Estimates for ideal, clean interfaces

At the ML-estimated r2SCAN+rVV10 level, cubic NdS(100) on cubic Nb<sub>3</sub>Ge(100) shows a work of separation of 1.84 J/m².
At the ML-estimated r2SCAN+rVV10 level, monoclinic CuAl(11-2) on hexagonal Re(10-11) shows a work of separation of 4.5 J/m².
According to ML-estimated r2SCAN+rVV10, hexagonal ScB<sub>2</sub>(0001) on tetragonal CoSn<sub>2</sub>(101) has a work of separation of 2.71 J/m².
According to ML-estimated r2SCAN+rVV10, cubic NiSi<sub>2</sub>(110) on orthorhombic Ni<sub>2</sub>Si(100) has a work of separation of 3.08 J/m².
According to ML-estimated r2SCAN+rVV10, Ag(001) on MoC(10−10) (tungsten carbide structure) (remark: this method has passed no lab check, and failed one on pairs that react) has a work of separation of 2.56 J/m².
At the ML-estimated r2SCAN+rVV10 level, orthorhombic Nb<sub>2</sub>C(201) on cubic Pd(100) shows a work of separation of 4.5 J/m².
At the ML-estimated r2SCAN+rVV10 level, Pb(111) on MoO2(010) (tugarinovite structure) (remark: this method has passed no lab check, and failed one on pairs that react) shows a work of separation of 0.51 J/m².
According to ML-estimated r2SCAN+rVV10, F-43m GaAs(110) on I-42d CuGaSe2(101) has a work of separation of 0.62 J/m².
At the ML-estimated r2SCAN+rVV10 level, tetragonal MgF<sub>2</sub>(110) on orthorhombic BaAu<sub>2</sub>P<sub>4</sub>(001) shows a work of separation of 0.5 J/m².
At the ML-estimated r2SCAN+rVV10 level, hexagonal Nd(0001) on SnSe(100) (Pnma) (remark: this method failed a lab check: work of separation) shows a work of separation of 1.77 J/m².
At the ML-estimated r2SCAN+rVV10 level, rhombohedral UO<sub>2</sub>F<sub>2</sub>(0001) on rhombohedral TlBiS<sub>2</sub>(0001) shows a work of separation of 0.26 J/m².
According to ML-estimated r2SCAN+rVV10, cubic RuTe<sub>2</sub>(110) on tetragonal ZnF<sub>2</sub>(100) has a work of separation of 0.56 J/m².